Approximate values from a learned model for known or invented materials (not simulated directly):

PrOBr(001)/TiO2(110) [P42/mnm] interface, fit 2 by ML-r2SCAN+rVV10 with HSE06 band edges (remark: 4f levels left out) → VBO (PrOBr − TiO2) 0.40 eV
Pm-3m KMgF3(100) on Pnma SrCaSi(001) by ML-r2SCAN+rVV10 with HSE06 band edges → VBO (KMgF3 − SrCaSi) -7.08 eV
P2O5(100)/BaTe2(112) interface by ML-r2SCAN+rVV10 with HSE06 band edges → VBO (P2O5 − BaTe2) -6.80 eV
Pnma YScO3(100) on I4/mcm Ba3SiO5(112) by ML-r2SCAN+rVV10 with HSE06 band edges → VBO (YScO3 − Ba3SiO5) -1.55 eV
BeAl2O4(100)/K2HgO2(110) interface by ML-r2SCAN+rVV10 with HSE06 band edges → VBO (BeAl2O4 − K2HgO2) -0.36 eV
ZnGeP2(101)/KBr(110) interface, fit 3 by ML-r2SCAN+rVV10 with HSE06 band edges → VBO (ZnGeP2 − KBr) 2.31 eV
R-3 CaPdF6(01-12) on Fm-3m PbS(110), fit 3 by ML-r2SCAN+rVV10 with HSE06 band edges → VBO (CaPdF6 − PbS) -3.91 eV
BaHI(001)/PbS(100) interface by ML-r2SCAN+rVV10 with HSE06 band edges → VBO (BaHI − PbS) -1.64 eV